Machine-learning estimates (not simulated directly)

At the ML-HSE06 level, trigonal KLiThCl6 (P31c, trigonal) shows an estimated band gap E_g of 6.3 eV.
According to ML-HSE06+D3, tetragonal Sr3RhH4O (P4/mmm, tetragonal) has an estimated band gap E_g of 0.0 eV.
At the ML-HSE06 level, monoclinic HgGa2SnAsP3 (Cm, monoclinic) shows an estimated band gap E_g of 1.0 eV.
According to ML-HSE06, orthorhombic Pb2TlZrS5 (Cmc21, orthorhombic) has an estimated band gap E_g of 0.6 eV.